Estimates from a network trained on simulations for materials that may not exist (not first-principles results).

We ran ML-r2SCAN on the (10-10) face of AlSb (aluminum antimonide) in P6$_{3}$mc, No. 186 and found that its ionization energy is 5.09 eV. We ran ML-r2SCAN on the (011) surface of MnYAgSe3 in Cmcm and found that its ionization energy is 5.39 eV. We ran ML-r2SCAN on the (100) surface of Li10Ca3Zn7Si3N14 in P-4m2 and found that its ionization energy is 3.50 eV. We ran ML-r²SCAN+rVV10 on the (100) surface of Ti3Sn2Ge3P6 in I-43m and found that its ionization energy is 4.88 eV. We ran ML-r²SCAN+rVV10 on the (100) surface of Sr2SnS4 in P21/m and found that its ionization energy is 5.58 eV. We ran ML-r²SCAN+rVV10 on ordered MgAl$_{0.5}$In$_{1.5}$SiO$_{6}$ (100) in Pbcm, No. 57 and found that its ionization energy is 6.59 eV. When the (110) face of ErO(OH) (erbium oxyhydroxide) in Pmn2$_{1}$, No. 31 is calculated with ML-r²SCAN+rVV10 (remark: 4f levels left out), the ionization energy is 5.49 eV. When the (0001) face of BaCl$_{2}$ (barium chloride) in P-3m1, No. 164 is calculated with ML-r²SCAN+rVV10, the ionization energy is 8.18 eV. We ran ML-r2SCAN on Bi1 Cl2 O2 Y1 (110) in P4mm, No. 99 and found that its ionization energy is 6.77 eV. When the (110) surface of Ge2SiSe6 in Ibam is calculated with ML-r²SCAN+rVV10, the ionization energy is 5.86 eV. We ran ML-r2SCAN on the (211) face of lead neptunium sulfide Pb$_{2}$NpS$_{4}$ in Pbam, No. 55 and found that its ionization energy is 5.09 eV. We ran ML-r2SCAN on the (121) surface of YTlS3 in Pnma and found that its ionization energy is 5.95 eV. When Ge3 Mn1 S8 (010) in Cmmm, No. 65 is calculated with ML-r2SCAN, the ionization energy is 6.20 eV. When the (2-1-13) face of lithium zinc bromide LiZnBr$_{3}$ in R-3, No. 148 is calculated with ML-r2SCAN, the ionization energy is 7.18 eV. When ordered Mg$_{0.4}$Zn$_{0.6}$Se$_{0.2}$S$_{0.8}$ (013) in Imm2, No. 44 is calculated with ML-r²SCAN+rVV10, the ionization energy is 6.37 eV. We ran ML-r2SCAN on the (100) surface of BaHf2O5 in Fddd and found that its ionization energy is 5.20 eV.